Estimates for ideal, clean interfaces

{"compound": "Pnma Cr3C2(001) on I4/mmm ZrAl3(001)", "method": "ML-predicted r2SCAN+rVV10", "separation work [J m-2]": 4.28}
{"compound": "Mo3Te4(10-11) with a niobium(100) overlayer", "method": "ML-predicted r2SCAN+rVV10", "separation work [J m-2]": 2.34}
{"compound": "Nb5Se4(110) with a molybdenum monocarbide (10-10) overlayer", "method": "ML-predicted r2SCAN+rVV10", "separation work [J m-2]": 2.09}
{"compound": "R-3m PdCoO2(0001) on P4/mmm CuAu(001)", "method": "ML-predicted r2SCAN+rVV10", "separation work [J m-2]": 4.02}
{"compound": "Fd-3m SrPd2(100) on P-6m2 WC(10-10)", "method": "ML-predicted r2SCAN+rVV10", "separation work [J m-2]": 3}
{"compound": "CuAu(101) on top of Sc-terminated scandium diboride (11−21)", "method": "ML-predicted r2SCAN+rVV10", "remark": "this method has passed no lab check, and failed one on pairs that react", "ideal work of separation (W_sep) [J m-2]": 2.38}
{"compound": "tantalum triselenide (001) with a niobium arsenide (101) overlayer", "method": "ML-predicted r2SCAN+rVV10", "separation work [J m-2]": 1.34}
{"compound": "Cr5B3(101) with a Cu3Au(110) overlayer", "method": "ML-predicted r2SCAN+rVV10", "separation work [J m-2]": 3.89}
{"compound": "bismuth dioxide (100) with a calcium oxide (100) overlayer", "method": "ML-predicted r2SCAN+rVV10", "separation work [J m-2]": 0.54}
{"compound": "zirconium nitride (100) with a TaIr3(110) overlayer", "method": "ML-predicted r2SCAN+rVV10", "separation work [J m-2]": 3.48}
{"compound": "titanium dioxide (100) [P42/mnm] with a rubidium chloride (100) overlayer", "method": "ML-predicted r2SCAN+rVV10", "separation work [J m-2]": 0.32}
{"compound": "boron phosphide (111)A with a cubic gallium nitride (111)B overlayer", "method": "ML-predicted r2SCAN+rVV10", "separation work [J m-2]": 5}